potassium cobalt sulfide KCoS2 (space group P63/mmc) | ML-DFT-r2SCAN | predicted band gap 1.2 eV
Ba4GeP4 (space group P42/nmc) | ML-r2SCAN+rVV10 | predicted band gap 0.4 eV